Approximate values from a learned model for materials that may not exist (not simulated directly):

NaY9N13 (C2/m, #12), neutral v_N defect, N-rich by ML-r2SCAN meta-GGA → formation energy E_f -0.32 eV
Pb3Se4 (I212121, #24), neutral v_Se defect, Se-rich by ML-r²SCAN+rVV10 → formation energy E_f 0.82 eV